At the ML-r²SCAN level, Pd2Al (space group Cmmm) shows a volume of 14.5 Å³/atom.